Rough figures, taken from calculations and perturbed at random

monoclinic ZrO2 [P21/c], Hf-on-Zr substitution with the O interstitial as its nearest neighbour by approximate HSE06 → binding energy associated with Hf_Zr(0) + O_i(0) → Hf_Zr–O_i(0) -0.29 eV
bixbyite In2O3, Ga_In-Zn_In complex by approximate HSE06 → binding energy of the -1 complex 0.2 eV
silicon, substitutional nitrogen on the silicon sublattice paired with a zinc atom occupying a silicon site by approximate HSE06 → complex binding energy with E_F at mid-gap 2.06 eV
zinc-blende GaAs [F-43m], Sn occupying one Ga site immediately neighbouring a vacancy on the Ga sublattice by approximate HSE06 (remark: Sn_Ga–v_Ga can rearrange into a lower defect; v_Ga can rearrange into a lower defect) → fixed-charge binding energy for Sn_Ga(+1) + v_Ga(-1) → Sn_Ga–v_Ga(0) 0.55 eV
HfZrO4 [Pc], Al_Zr-N_O pair, an ordered alloy by approximate HSE06 → binding energy (positive if they attract) (Al_Zr(-1) + N_O(+4) → Al_Zr–N_O(+3)) 2.4 eV
cubic BAs [F-43m], B vacancy beside As on the B site by approximate HSE06 → complex binding energy for total charge -1 2.05 eV
diamond, nearest-neighbor pair of magnesium in place of one carbon atom and boron in place of one carbon atom by approximate HSE06 → binding energy (positive if they attract) (between neutral defects) 3.17 eV
3C-SiC [F-43m], complex of a single Si vacancy and H at an interstitial site at nearest-neighbour separation by approximate HSE06 (remark: v_Si–H_i(+1) can rearrange into a lower defect; v_Si–H_i can rearrange into a lower defect; v_Si can rearrange into a lower defect) → charge-conserving binding energy for v_Si(0) + H_i(+1) → v_Si–H_i(+1) 2.47 eV
tungstenite (WS2) [P63/mmc], Ta_W-V_S pair by approximate HSE06 → binding energy associated with Ta_W(-1) + v_S(0) → Ta_W–v_S(-1) 0.36 eV
HfSiO4 [I41/amd], La on the Hf sublattice with the B-on-Si substitution as its nearest neighbour by approximate HSE06 → binding energy of the pair in charge state 0 1.22 eV
α-quartz SiO2, carbon in place of one silicon atom next to a Mg_Si substitution by approximate HSE06 (remark: the host may rearrange around C_Si–Mg_Si(+1); C_Si–Mg_Si can rearrange into a lower defect; the host may rearrange around Mg_Si(+1); a lower state of Mg_Si(+1) may be missing) → energy released by the reaction C_Si(0) + Mg_Si(+1) → C_Si–Mg_Si(+1) 1.07 eV
cuprite Cu2O, nearest-neighbor pair of Mg substituting for Cu and substitutional Mg on the Cu sublattice by approximate HSE06 (remark: the host may rearrange around Mg_Cu–Mg_Cu(0)) → charge-neutral pair binding energy 2.43 eV
monoclinic HfO2 [P21/c], Ba_Hf-S_O complex by approximate HSE06 (remark: the host may rearrange around Ba_Hf(0)) → binding energy (positive if they attract) (Ba_Hf(0) + S_O(+2) → Ba_Hf–S_O(+2)) 3.65 eV
wurtzite BeO [P63mc], B_Be-F_O pair by approximate HSE06 (remark: B_Be–F_O can rearrange into a lower defect) → binding energy of the 0 complex 1.58 eV
wurtzite GaN [P63mc], F interstitial with Li on the Ga sublattice as its nearest neighbour by approximate HSE06 (remark: Li_Ga–F_i(0) can rearrange into a lower defect; Li_Ga–F_i can rearrange into a lower defect; F_i can rearrange into a lower defect) → energy released by the reaction Li_Ga(-1) + F_i(+1) → Li_Ga–F_i(0) 2.64 eV
wurtzite ZnO [P63mc], nearest-neighbor pair of a V_Zn vacancy and the Zn vacancy by approximate HSE06 (remark: the host may rearrange around v_Zn–v_Zn(-1)) → complex binding energy for total charge -1 1.18 eV
beta-Si3N4 [P63/m], Ti_Si substitutional defect immediately neighbouring a single Mg atom replacing Si by approximate HSE06 → binding energy (positive if they attract) (between neutral defects) 0.62 eV
CuAu-I ordered InGaAs2, Zn on Ga's site next to a vacancy of Ga, an ordered alloy by approximate HSE06 (remark: Zn_Ga–v_Ga(-1) can rearrange into a lower defect; Zn_Ga–v_Ga can rearrange into a lower defect; v_Ga can rearrange into a lower defect) → neutral-state association energy -0.52 eV
α-Al2O3, Y-on-Al substitution immediately neighbouring an empty O lattice site by approximate HSE06 → energy lowering upon pairing, Y_Al(0) + v_O(0) → Y_Al–v_O(0) 0.8 eV
diamond-cubic Ge [Fd-3m], Al on Ge's site next to B on Ge's site by approximate HSE06 → energy released by the reaction Al_Ge(-1) + B_Ge(-1) → Al_Ge–B_Ge(-2) -0.47 eV
C-type Y2O3, vacant Y site next to a H interstitial by approximate HSE06 (remark: the host may rearrange around v_Y–H_i(+2); the host may rearrange around v_Y(+1)) → defect-pair binding energy for v_Y(+1) + H_i(+1) → v_Y–H_i(+2) 1.14 eV
cubic BN, Mg in place of one B atom next to a vacancy on the B site by approximate HSE06 (remark: Mg_B–v_B can rearrange into a lower defect) → stabilization energy of the pair in Mg_B(-1) + v_B(0) → Mg_B–v_B(-1) -0.03 eV
cubic CaF2, complex of O at a F site and a H_i interstitial by approximate HSE06 (remark: the host may rearrange around O_F(+2)) → binding energy at E_F = the host's own trapped hole's level -0.85 eV
wurtzite AlN, nearest-neighbour configuration of the Y-on-Al substitution and the Al vacancy by approximate HSE06 (remark: Y_Al–v_Al can rearrange into a lower defect; v_Al can rearrange into a lower defect) → complex binding energy for total charge 0 -0.04 eV
orthorhombic Si2N2O, vacant N site as a nearest neighbour of F at a site normally held by O by approximate HSE06 (remark: F_O–v_N can rearrange into a lower defect; v_N(0) can rearrange into a lower defect; v_N can rearrange into a lower defect) → stabilization energy of the pair in F_O(-1) + v_N(0) → F_O–v_N(-1) 1.05 eV
zircon (ZrSiO4), one N atom in place of a host O atom adjacent to a single O vacancy by approximate HSE06 (remark: N_O–v_O(+4) may not be converged) → energy lowering upon pairing, N_O(+2) + v_O(+2) → N_O–v_O(+4) -0.34 eV
rock-salt MgO, Na replacing a Mg atom paired with a V_Mg vacancy by approximate HSE06 → complex binding energy, Na_Mg(-1) + v_Mg(-2) → Na_Mg–v_Mg(-3) -0.54 eV
β-Ga2O3, Si_Ga substitution paired with an extra, interstitial O atom by approximate HSE06 → binding energy associated with Si_Ga(+1) + O_i(-2) → Si_Ga–O_i(-1) 0.81 eV
zinc-blende SiGe, As on Si's site next to Sn on Ge's site, an ordered alloy by approximate HSE06 (remark: As_Si–Sn_Ge(+1) can rearrange into a lower defect; Sn_Ge(0) can rearrange into a lower defect) → neutral binding energy 0.48 eV
tetragonal SrTiO3 [I4/mcm], hydrogen interstitial beside a vacant titanium site by approximate HSE06 (remark: sensitive to the host's soft mode; the perfect host can distort, which the reference lacks; v_Ti can rearrange into a lower defect) → complex binding energy with E_F at mid-gap 1.54 eV
litharge-type SnO, Y on Sn's site next to Y on Sn's site by approximate HSE06 → binding energy, neutral complex from neutral partners 0.42 eV
zinc-blende AlAs, nearest-neighbour pair of a vacant Al site and a single Si atom replacing Al by approximate HSE06 (remark: Si_Al–v_Al can rearrange into a lower defect; v_Al can rearrange into a lower defect) → complex binding energy, Si_Al(+1) + v_Al(-3) → Si_Al–v_Al(-2) 1.23 eV